Estimates from a network trained on simulations for known or invented materials (not first-principles results):

ReMgO4 (010) surface [Cmcm]
functional: ML-r²SCAN+U+rVV10
VBM depth below vacuum: 5.52 eV

Y2GeO5 (001) surface [C2/c]
functional: ML-r²SCAN+rVV10
VBM depth below vacuum: 6.01 eV

Ga5P3Se3 (20-1) surface [Cc]
functional: ML-r²SCAN+rVV10
VBM depth below vacuum: 5.70 eV

SnGa2Tc (11-1) surface [P21/c]
functional: ML-r²SCAN+rVV10
VBM depth below vacuum: 4.57 eV

Be4Mg2Ba6Te3Se9 (001) surface [P-1]
functional: ML-r2SCAN meta-GGA
VBM depth below vacuum: 4.74 eV

Nb2O5 (210) surface [Fm-3m]
functional: ML-r2SCAN meta-GGA
VBM depth below vacuum: 7.20 eV

inverse spinel Co2NiO4 (110) surface [P4122]
functional: ML-r²SCAN+U
VBM depth below vacuum: 5.40 eV

Hf2O(VO4)2 [Cmce], (100) surface
functional: ML-r2SCAN meta-GGA
VBM depth below vacuum: 7.97 eV

FrMg3PdAs3O12 (110) surface [C2/c]
functional: ML-r2SCAN meta-GGA
VBM depth below vacuum: 4.45 eV

CsPN2 (110) surface [Fd-3m]
functional: ML-r²SCAN+rVV10
VBM depth below vacuum: 3.11 eV

Mg2BaSb2 (112) surface [I4/mcm]
functional: ML-r²SCAN+rVV10
VBM depth below vacuum: 4.08 eV

ReY2O5 (101) surface [I4/m]
functional: ML-r2SCAN meta-GGA
VBM depth below vacuum: 4.79 eV